Output of a DFT surrogate.

We ran an ML model of a dielectric-dependent hybrid with spin–orbit coupling on the NaTaO3/AgTiO3 heterojunction, pseudomorphic on SrZr0.5Sn0.5O3(001) (remark: this method failed a lab check) and found that its conduction band lineup (second layer measured from the first layer) is -0.97 eV. When the Sr0.5Ba0.5HfO3/SrSnO3 heterojunction, pseudomorphic on YSc0.25In0.75O3(001) is calculated with an ML model of a dielectric-dependent hybrid with spin–orbit coupling (remark: this method failed a lab check), the conduction band lineup (second layer measured from the first layer) is -1.82 eV. When the YInO3/YIn0.75Al0.25O3 heterojunction, pseudomorphic on Ca0.5Pb0.5TiO3(001) is calculated with an ML model of a dielectric-dependent hybrid with spin–orbit coupling (remark: this method failed a lab check), the conduction band lineup (second layer measured from the first layer) is 0.29 eV. We ran an ML model of a dielectric-dependent hybrid with spin–orbit coupling on the β-Al1.5In0.25Ga0.25O3/β-AlGa0.5In0.5O3 heterojunction, pseudomorphic on β-Ga2O3(−201) (remark: this method failed a lab check) and found that its conduction band lineup (second layer measured from the first layer) is -0.71 eV. We ran an ML model of a dielectric-dependent hybrid with spin–orbit coupling on the PbZrO3/LaAlO3 heterojunction, pseudomorphic on BiScO3(001) (remark: this method failed a lab check) and found that its conduction band lineup (second layer measured from the first layer) is 1.06 eV. We ran an ML model of a dielectric-dependent hybrid with spin–orbit coupling on La0.5Bi0.5ScO3/KNb0.75Sb0.25O3 on LaInO3(001) (remark: this method failed a lab check) and found that its conduction band lineup (second layer measured from the first layer) is -1.62 eV. When BaTiO3/K0.5Ag0.5Ta0.25Nb0.75O3 on LaScO3(001) is calculated with an ML model of a dielectric-dependent hybrid with spin–orbit coupling (remark: this method failed a lab check), the conduction band lineup (second layer measured from the first layer) is -0.28 eV. When KTaO3/PbHf0.25Ge0.75O3 on KTa0.75Sb0.25O3(001) is calculated with an ML model of a dielectric-dependent hybrid with spin–orbit coupling (remark: this method failed a lab check), the conduction band lineup (second layer measured from the first layer) is 0.05 eV. We ran an ML model of a dielectric-dependent hybrid with spin–orbit coupling on PbZr0.75Ti0.25O3/AgSbO3 on AgTaO3(001) (remark: this method failed a lab check) and found that its conduction band lineup (second layer measured from the first layer) is -2.57 eV. We ran an ML model of a dielectric-dependent hybrid with spin–orbit coupling on the KTaO3/Pb0.5Sr0.5HfO3 heterojunction, pseudomorphic on BaHf0.25Sn0.75O3(001) (remark: this method failed a lab check) and found that its conduction band lineup (second layer measured from the first layer) is 1.52 eV. When the BiGaO3/Y0.5La0.5ScO3 heterojunction, pseudomorphic on NdGaO3(001) is calculated with an ML model of a dielectric-dependent hybrid with spin–orbit coupling (remark: this method failed a lab check), the conduction band lineup (second layer measured from the first layer) is 2.15 eV. We ran an ML model of a dielectric-dependent hybrid with spin–orbit coupling on the β-Al1.25In0.5Ga0.25O3/β-Al1.25In0.25Ga0.5O3 heterojunction, pseudomorphic on β-Al0.5Ga1.5O3(001) (remark: this method failed a lab check) and found that its conduction band lineup (second layer measured from the first layer) is 0.25 eV. We ran an ML model of a dielectric-dependent hybrid with spin–orbit coupling on the BaTi0.75Hf0.25O3/YAlO3 heterojunction, pseudomorphic on Sr0.5Pb0.5HfO3(001) (remark: this method failed a lab check) and found that its conduction band lineup (second layer measured from the first layer) is 2.82 eV. When the Pb0.5Sr0.5SnO3/PbSnO3 heterojunction, pseudomorphic on Ba0.5Pb0.5HfO3(001) is calculated with an ML model of a dielectric-dependent hybrid with spin–orbit coupling (remark: this method failed a lab check), the conduction band lineup (second layer measured from the first layer) is -0.03 eV. When the PbSnO3/CaZrO3 heterojunction, pseudomorphic on SrHf0.5Sn0.5O3(001) is calculated with an ML model of a dielectric-dependent hybrid with spin–orbit coupling (remark: this method failed a lab check), the conduction band lineup (second layer measured from the first layer) is 2.14 eV. We ran an ML model of a dielectric-dependent hybrid with spin–orbit coupling on the LaLuO3/KTaO3 heterojunction, pseudomorphic on NdScO3(001) (remark: this method failed a lab check) and found that its conduction band lineup (second layer measured from the first layer) is -3.27 eV. When β-Al1.5In0.25Ga0.25O3/β-Al0.5In0.25Ga1.25O3 on β-Al1.25Ga0.75O3(−201) is calculated with an ML model of a dielectric-dependent hybrid with spin–orbit coupling (remark: this method failed a lab check), the conduction band lineup (second layer measured from the first layer) is -0.74 eV. We ran an ML model of a dielectric-dependent hybrid with spin–orbit coupling on the β-Fe2O3/β-Al0.25In0.25Ga1.5O3 heterojunction, pseudomorphic on β-AlGaO3(−201) (remark: this method failed a lab check) and found that its conduction band lineup (second layer measured from the first layer) is 0.14 eV. We ran an ML model of a dielectric-dependent hybrid with spin–orbit coupling on the β-In0.5Al1.5O3/β-Al0.25In0.25Ga1.5O3 heterojunction, pseudomorphic on β-Al1.25In0.25Ga0.5O3(010) (remark: this method failed a lab check) and found that its conduction band lineup (second layer measured from the first layer) is -0.82 eV. We ran an ML model of a dielectric-dependent hybrid with spin–orbit coupling on β-Al0.25In1.75O3/β-In0.25Ga1.75O3 on β-Al1.5In0.25Ga0.25O3(001) (remark: this method failed a lab check) and found that its conduction band lineup (second layer measured from the first layer) is 0.63 eV. When La0.5Bi0.5Al0.75Sc0.25O3/NaTaO3 on Sr0.5Pb0.5Zr0.25Sn0.75O3(001) is calculated with an ML model of a dielectric-dependent hybrid with spin–orbit coupling (remark: this method failed a lab check), the conduction band lineup (second layer measured from the first layer) is -0.32 eV. We ran an ML model of a dielectric-dependent hybrid with spin–orbit coupling on the AgNbO3/YInO3 heterojunction, pseudomorphic on SrTiO3(001) (remark: this method failed a lab check) and found that its conduction band lineup (second layer measured from the first layer) is 2.05 eV. We ran an ML model of a dielectric-dependent hybrid with spin–orbit coupling on the β-AlGaO3/β-In0.5Al0.5GaO3 heterojunction, pseudomorphic on β-Al1.25Ga0.75O3(001) (remark: this method failed a lab check) and found that its conduction band lineup (second layer measured from the first layer) is -1.15 eV. We ran an ML model of a dielectric-dependent hybrid with spin–orbit coupling on AgNbO3/KTa0.25Nb0.75O3 on PbSnO3(001) (remark: this method failed a lab check) and found that its conduction band lineup (second layer measured from the first layer) is 0.07 eV.